Estimated by a model fitted to DFT

zinc-blende InP in F-43m, O at a site normally held by P with one Hf atom in place of a host In atom as its nearest neighbour by surrogate HSE06 → complex binding energy for total charge 0 0.63 eV